Estimated by a model fitted to DFT

formula; space group; system; theory; result
GaP; -; Ta interstitial in charge state +4, zinc-blende; surrogate r2SCAN; migration barrier 2.14 eV
Nb; Im-3m; Al_Nb–V_Nb pair, bcc; ML-predicted r2SCAN; hopping barrier for long-range diffusion 1 eV
CaF2; -; S substituting F and migrating via a F vacancy in the -2 charge state, fluorite-type; ML-predicted r2SCAN; hopping barrier for long-range diffusion 2.91 eV
MoS2; -; Re(i)^-1, bulk 2H; ML-estimated HSE06; energy barrier for diffusion (excluding formation) 1.46 eV